ML-r²SCAN+rVV10 gives a Re(0001) [P63/mmc]/CrSb(0001) [P63/mmc] stack a Φ(Re) − Φ(CrSb) of 1.6 eV.

ML-r²SCAN+rVV10 gives Fm-3m ZrB12(111) on Cmcm TaB(001) a Φ(ZrB12) − Φ(TaB) of 2.2 eV.

ML-r²SCAN+rVV10 gives a Pt(111) [Fm-3m]/LaH2(111) [Fm-3m] stack a Φ(Pt) − Φ(LaH2) of 3.2 eV.

ML-r²SCAN+rVV10 predicts that a Nb3Sn(100) [Pm-3n]/Ni2Si(100) [Pnma] stack has a Φ(Nb3Sn) − Φ(Ni2Si) of -0.9 eV.

ML-r²SCAN+rVV10 gives a Zn(0001) [P63/mmc]/Pt2B(10-10) [P63/mmc] stack a Φ(Zn) − Φ(Pt2B) of -1.1 eV.

ML-r²SCAN+rVV10 predicts that a VH2(111) [Fm-3m]/Cu(111) [Fm-3m] stack has a Φ(VH2) − Φ(Cu) of -0.4 eV.

ML-r²SCAN+rVV10 predicts that a Ti3Al(0001) [P63/mmc]/V3Si(111) [Pm-3n] stack has a Φ(Ti3Al) − Φ(V3Si) of 0.3 eV.

ML-r²SCAN+rVV10 gives a ZrTe(10-11) [P-6m2]/Y5Si3(0001) [P63/mcm] stack a Φ(ZrTe) − Φ(Y5Si3) of 0.5 eV.

ML-r²SCAN+rVV10 predicts that a MoO2(100) [P42/mnm]/TiC(100) [Fm-3m] stack has a Φ(MoO2) − Φ(TiC) of 1.6 eV.

ML-r²SCAN+rVV10 gives a Li(111) [Im-3m]/Nb3Te(110) [Pm-3n] stack a Φ(Li) − Φ(Nb3Te) of -0.7 eV.

ML-r²SCAN+rVV10 predicts that P6/mmm SrAg5(10-10) on I41/amd WB(001) has a Φ(SrAg5) − Φ(WB) of -1.0 eV.

ML-r²SCAN+rVV10 gives P63/mmc Mg(0001) on I4/mcm CoSn2(110) a Φ(Mg) − Φ(CoSn2) of -0.6 eV.

ML-r²SCAN+rVV10 gives P42/mnm MoO2(001) on Im-3m W(100) a Φ(MoO2) − Φ(W) of 0.1 eV.

ML-r²SCAN+rVV10 predicts that a Ni(111) [Fm-3m]/Ru(10-10) [P63/mmc] stack has a Φ(Ni) − Φ(Ru) of 0.1 eV.

ML-r²SCAN+rVV10 gives an IrO2(100) [P42/mnm]/Zr3Al3C5(0001) [P63/mmc] stack, fit 2 a Φ(IrO2) − Φ(Zr3Al3C5) of 3.2 eV.

ML-r²SCAN+rVV10 predicts that a Ta(111) [Im-3m]/Ti2AlN(0001) [P63/mmc] stack, fit 3 has a Φ(Ta) − Φ(Ti2AlN) of -0.8 eV.

ML-r²SCAN+rVV10 gives a Ti2AlC(0001) [P63/mmc]/Pd2Si(10-10) [P-62m] stack a Φ(Ti2AlC) − Φ(Pd2Si) of 0.0 eV.

ML-r²SCAN+rVV10 gives a Li(110) [Im-3m]/ScB12(111) [Fm-3m] stack a Φ(Li) − Φ(ScB12) of -2.8 eV.

ML-r²SCAN+rVV10 predicts that an YPt2(111) [Fd-3m]/HfTe2(0001) [P-3m1] stack has a Φ(YPt2) − Φ(HfTe2) of -1.0 eV.

ML-r²SCAN+rVV10 gives a Ni3S2(10-11) [R32]/TiAlN2(001) [P4/mmm] [rock salt (100)] stack a Φ(Ni3S2) − Φ(TiAlN2) of 3.0 eV.

ML-r²SCAN+rVV10 predicts that a RhTe(10-10) [P63/mmc]/Ag(111) [Fm-3m] stack has a Φ(RhTe) − Φ(Ag) of 0.3 eV.

ML-r²SCAN+rVV10 gives Pmmn CuTe(001) on Fm-3m Au(111) a Φ(CuTe) − Φ(Au) of -0.6 eV.

ML-r²SCAN+rVV10 predicts that Fm-3m Pt(100) on P63/mmc CrSb(10-10) has a Φ(Pt) − Φ(CrSb) of 0.9 eV.

ML-r²SCAN+rVV10 gives a TiRu(111) [Pm-3m]/Co2Si(101) [Pnma] stack a Φ(TiRu) − Φ(Co2Si) of -0.8 eV.